# Estimates from a network trained on simulations for materials that may not exist (not first-principles results)

ML-r²SCAN run on LaCe2GeN5 in P1 finished: ion-clamped dielectric constant (r²SCAN) = 9
ML-r2SCAN+rVV10 run on Na4KCl6 in Cc, neutral missing K atom, K-rich growth conditions finished: formation energy = 5.8 eV
ML-r2SCAN+rVV10 run on RuAl (110) on a ZrO2-ended BaZrO3 (001) (cubic perovskite structure) substrate (remark: this method failed a lab check) finished: work of separation (WoS) = 1.4 J/m2
ML-r2SCAN+rVV10 run on orthorhombic W2C (010)/hexagonal AlN (10-10) stack (remark: this method failed a lab check) finished: work of interfacial separation = 3.4 J/m2
ML-HSE06 run on AlF3(100) in Pnma, from the bulk band edges finished: E_vac − E_VBM = 12.1 eV
ML-HSE06 run on CoAsO4(001) in C2/m, from the bulk band edges finished: E_vac − E_VBM = 9.3 eV
ML-r²SCAN run on ScHf9N12 in P2/m finished: estimated E_gap = 0.0 eV
ML-r2SCAN+rVV10 run on I4/mmm NbGa3(001) on P4mm BaTiO3(100) (remark: this method failed a lab check) finished: work of interfacial separation = 1.9 J/m2
ML-r²SCAN run on In3Zn3N in Fd-3m finished: plasma energy ħω_p = 4.0 eV
ML-r2SCAN+rVV10 run on SrCa3Sn2O4 in P4/nmm finished: modulus of elasticity in shear = 40 GPa
ML-r2SCAN+rVV10 with HSE06 band edges run on SnO monolayer contacted by NiSi2 (111) (remark: this method failed a lab check) finished: Schottky barrier Φn = 1.7 eV
ML-r²SCAN run on Ag2TaSbO6 in Fm-3m, 300 K finished: lattice thermal conductivity without isotope scattering = 6 W m⁻¹ K⁻¹
ML-HSE06+SOC run on AlGaN (Al content 12.5%)/InAlN (In content 12.5%) heterojunction grown on GaN(10−10) (remark: this method failed a lab check) finished: barrier height for holes going from Al0.125Ga0.875N to In0.125Al0.875N = 0.3 eV
an ML model of a dielectric-dependent hybrid+SOC run on SrHf0.5Ti0.5O3/KTaO3 heterojunction grown on PbSnO3(001) (remark: this method failed a lab check) finished: barrier height for holes going from SrHf0.5Ti0.5O3 to KTaO3 = -0.2 eV
ML-r²SCAN run on V4NTe in P4/nbm finished: modulus of elasticity in shear = 60 GPa
ML-HSEsol run on CoGa2H9 in P-3c1 finished: estimated E_gap = 3.8 eV
an ML model of a dielectric-dependent hybrid+SOC run on β-AlIn0.25Ga0.75O3/β-AlIn0.5Ga0.5O3 heterojunction grown on β-Al1.25In0.25Ga0.5O3(010) (remark: this method failed a lab check) finished: barrier height for electrons going from β-AlIn0.25Ga0.75O3 to β-AlIn0.5Ga0.5O3 = -0.6 eV
ML-RPBE run on GdNiSi3(010) in Cmmm finished: ΔE_ads(CO) at the RPBE level = -1.3 eV
ML-r²SCAN run on Ta2TiV5Mo14 in P-6m2 finished: estimated E_gap = 0.0 eV
ML-r2SCAN with hybrid band edges run on amorphous Ge0.9Hf0.1O1.1 on Ge (remark: a learned potential made the glass; this method failed a lab check) finished: conduction band offset (barrier for electrons) = 1.7 eV
ML-HSE06 run on K2Pr2Mo3WO16 in P-1 (remark: 4f levels left out) finished: estimated E_gap = 5.1 eV
ML-BEEF-vdW, on RPBE's structures run on PdMg3(100) in I-4 finished: ΔE_ads of S* (DFT, BEEF-vdW) = -2.2 eV
ML-r2SCAN+rVV10 run on amorphous Si63Ti37 oxide (remark: a learned potential made the glass) finished: formation energy relative to the pure elements = -3.1 eV per atom
ML-r2SCAN+rVV10 run on B12H11FO4Se in P-1 finished: effective mass (holes) = 9 m_e